Properties predicted by machine learning for known or invented materials (not calculations).

| compound | symmetry | system | theory | E_vac − E_VBM [eV] |
|---|---|---|---|---|
| Tutton salt Rb2Ni(SeO4)2·6H2O | - | (100) surface plane, from the bulk band edges | ML-HSE06 | 7.52 |
| monoclinic CuAlTeSe | Pc, monoclinic | (110) surface plane, from the bulk band edges | ML-r²SCAN | 5.13 |
| triclinic Bi4O2(SO4)S3 | P-1, triclinic | (001) surface plane, from the bulk band edges | ML-HSE06 | 5.74 |
| monoclinic Ca2Mn3S8 | C2/m, monoclinic | (110) surface plane, from the bulk band edges | ML-r2SCAN+U | 5.74 |
| Zn2VO3(AsO4) | Cm | (010) surface, from the bulk band edges | ML-r²SCAN | 7.50 |
| monoclinic Ba3Bi2O6 | C2/m, monoclinic | (001) surface plane, from the bulk band edges | ML-HSE06 | 4.00 |
| β-AlAsO4 | - | (10-12) surface plane, from the bulk band edges | ML-r²SCAN | 8.94 |
| Mn2Al2O7 | Fd-3m | (110) surface, from the bulk band edges | ML-HSE06 | 7.91 |
| Zr(HfO3)2 | P21/c | (011) surface, from the bulk band edges | ML-HSE06 | 7.59 |
| triclinic Y4Zr3O12 | P-1, triclinic | (001) surface plane, from the bulk band edges | ML-r²SCAN | 7.04 |
| K6HgF8 | R-3 | (21-31) surface, from the bulk band edges | ML-r²SCAN | 5.79 |
| ZnV2O6 | C2/m | (10-1) surface, from the bulk band edges | ML-HSE06 | 8.86 |